Rough figures, taken from calculations and perturbed at random

approximate HSE06 run on bixbyite In2O3, Al on In's site next to Al on In's site finished: binding energy (positive if they attract) (Al_In(0) + Al_In(0) → Al_In–Al_In(0)) = -0.4 eV
approximate HSE06 run on germanium, nearest-neighbour pair of Sb on the Ge sublattice and substitutional P on the Ge site finished: binding energy (positive if they attract) (P_Ge(+1) + Sb_Ge(+1) → P_Ge–Sb_Ge(+2)) = -1.21 eV
approximate HSE06 run on α-Al2O3, complex of carbon on the aluminum site and germanium replacing an aluminum atom finished: defect-pair binding energy for C_Al(0) + Ge_Al(+1) → C_Al–Ge_Al(+1) = 1.01 eV
approximate HSE06 run on alpha-quartz SiO2 (P3221), B at a Si site paired with Sn on the Si site (remark: the host may rearrange around B_Si–Sn_Si(-3); B_Si–Sn_Si(-3) may not be converged) finished: association energy for B_Si(-1) + Sn_Si(-1) + e⁻ → B_Si–Sn_Si(-3) = 0.37 eV
approximate HSE06 run on monoclinic ZrO2, substitutional N on the O site adjacent to one Ge atom in place of a host Zr atom (remark: the host may rearrange around Ge_Zr–N_O(+7); Ge_Zr–N_O(+7) may not be converged) finished: binding energy of the pair in charge state +7 = 1.64 eV
approximate HSE06 run on wurtzite GaN, Mg on Ga's site next to interstitial Ga (remark: Mg_Ga–Ga_i(+2) has rearranged away from the named sites) finished: binding energy at E_F = the conduction band's bottom = 1.89 eV
approximate HSE06 run on wurtzite BeO (P63mc), Li on Be's site next to interstitial H finished: binding energy of the complex formed via Li_Be(-1) + H_i(-1) → Li_Be–H_i(-2) = -0.87 eV
approximate HSE06 run on m-HfO2, Cu at an interstitial site with Zr substituting for Hf as its nearest neighbour finished: binding energy for E_F pinned at the host's own trapped hole's level = -0.17 eV
approximate HSE06 run on wurtzite AlN (P63mc), first-neighbour pair formed by Hf occupying one Al site and the Li_Al substitutional defect finished: binding energy associated with Hf_Al(+1) + Li_Al(-1) → Hf_Al–Li_Al(0) = 0.86 eV
approximate HSE06 run on 3C-SiC, vacant C site paired with a vacancy on the C site finished: binding energy (positive if they attract) (Fermi level at mid-gap) = -0.12 eV
approximate HSE06 run on HfZrO4 (Pc), Sr_Hf-W_Hf pair, an ordered alloy (remark: the host may rearrange around Sr_Hf–W_Hf(+2)) finished: binding energy (positive if they attract) (Sr_Hf(0) + W_Hf(+2) → Sr_Hf–W_Hf(+2)) = 0.35 eV
approximate HSE06 run on quartz-type GeO2, N on O's site next to Si on Ge's site finished: fixed-charge binding energy (q = 0) = -0.18 eV
approximate HSE06 run on bulk 2H-MoS2, F on S's site next to Ta on Mo's site finished: binding energy of the pair in charge state 0 = 0.9 eV
approximate HSE06 run on antiferrodistortive SrTiO3, nearest-neighbor pair of Sc substituting for Ti and Na replacing a Sr atom (remark: sensitive to the host's soft mode; the perfect host can distort, which the reference lacks; the host may rearrange around Na_Sr–Sc_Ti(0)) finished: binding energy of the 0 complex = 0.64 eV
approximate HSE06 run on zinc-blende SiGe, nearest-neighbour pair of substitutional Sn on the Ge site and a single Ge vacancy, an ordered alloy (remark: Sn_Ge–v_Ge(0) can rearrange into a lower defect; Sn_Ge(0) can rearrange into a lower defect; v_Ge(0) can rearrange into a lower defect) finished: binding energy (positive if they attract) (Fermi level at the valence band's top) = 0.53 eV
approximate HSE06 run on diamond cubic Si, In at a site normally held by Si next to S substituting for Si finished: charge-neutral pair binding energy = 2.46 eV